{"compound": "gold chloride AuCl", "space_group": "I4_1/amd", "system": "Se-on-Cl substitution (Se_Cl)", "method": "ML-DD-RSH-CAM", "remark": "further charges may be stable", "acceptor level (0/-1) above E_v [eV]": 1.68}
{"compound": "C14H8N6Ni2", "space_group": "C2/c", "method": "ML-HSE06", "estimated band gap [eV]": 3.51}
{"compound": "Fm-3m Mg2Si(110) on P63/mmc WSe2(0001)", "method": "ML-r²SCAN+rVV10 with HSE06 band edges", "valence-band edge of Mg2Si above that of WSe2 [eV]": 0.89}
{"compound": "orthorhombic YNiO3", "system": "O vacancy migration, path: the easiest", "method": "ML-r²SCAN+U on a learned potential's paths", "diffusion barrier [eV]": 0.86}